At the ML-r²SCAN level, Rb6MgO4 (rubidium magnesium oxide) [P6_3mc] (at a temperature of 300 K) shows a 50% quantile of the κ_L-weighted phonon frequency distribution of 30.8 cm⁻¹.
At the ML-r²SCAN level, Sm2SiO4Se [Pbcm] (at a temperature of 300 K) shows a 50% quantile of the κ_L-weighted phonon frequency distribution of 58.2 cm⁻¹.
According to ML-r²SCAN, MgZnSnO4 [P4122] (at 300 K) has a 50% quantile of the κ_L-weighted phonon frequency distribution of 57.7 cm⁻¹.
According to ML-r²SCAN, Ca2CdTe3 (calcium cadmium telluride) [P-3m1] (at a temperature of 300 K) has a 50% quantile of the κ_L-weighted phonon frequency distribution of 40.6 cm⁻¹.